Neural-network predictions for possibly hypothetical materials (not first-principles results).

Pd(111) on Nb-terminated Nb2AlC(0001) (211 MAX structure) by ML-r2SCAN+rVV10 (remark: this method failed a lab check) -> separation work 5.54 J m-2
CuPd(110) on BeO(10−10) (wurtzite structure) by ML-r2SCAN+rVV10 (remark: this method failed a lab check) -> separation work 0.88 J m-2
CuZn(110) on RhSi(110) (FeSi structure) by ML-r2SCAN+rVV10 (remark: this method failed a lab check) -> separation work 2.66 J m-2
CuAu(101) on Mg2SiO4(100) (olivine structure) by ML-r2SCAN+rVV10 (remark: this method failed a lab check) -> separation work 0.88 J m-2
Pb(001) on SiO2(111) (α-cristobalite structure) by ML-r2SCAN+rVV10 (remark: this method failed a lab check) -> separation work 0.37 J m-2
Bi(0001) on B-terminated TiB2(0001) (aluminium diboride structure) by ML-r2SCAN+rVV10 (remark: this method failed a lab check) -> separation work 1.45 J m-2
Re(0001) on ThO2(110) (fluorite structure) by ML-r2SCAN+rVV10 (remark: this method failed a lab check) -> separation work 1.23 J m-2
W(110) on ZrO2(210) (polar orthorhombic hafnia structure) by ML-r2SCAN+rVV10 (remark: this method failed a lab check) -> separation work 1.71 J m-2
Mg(0001) on Y2SiO5(001) (X2 oxyorthosilicate structure) by ML-r2SCAN+rVV10 (remark: this method failed a lab check) -> separation work 0.85 J m-2
Zn(0001) on Ga2O3(100) (β-gallia structure) by ML-r2SCAN+rVV10 (remark: this method failed a lab check) -> separation work 0.49 J m-2
Mo(110) on BaSO4(001) (baryte structure) by ML-r2SCAN+rVV10 (remark: this method failed a lab check) -> separation work 0.62 J m-2
AgMg(110) on TiN(001) (rock salt structure) by ML-r2SCAN+rVV10 (remark: this method failed a lab check) -> separation work 1.31 J m-2
CoAl(110) on TiO2(101) (anatase structure) by ML-r2SCAN+rVV10 (remark: this method failed a lab check) -> separation work 1.09 J m-2
Zr(0001) on Sc2Si2O7(111) (thortveitite structure) by ML-r2SCAN+rVV10 (remark: this method failed a lab check) -> separation work 2.03 J m-2
Co(0001) on W2C(111) (ζ-Fe2N structure) by ML-r2SCAN+rVV10 (remark: this method failed a lab check) -> separation work 3.82 J m-2
CuAu(101) on HfC(001) (rock salt structure) by ML-r2SCAN+rVV10 (remark: this method failed a lab check) -> separation work 2.22 J m-2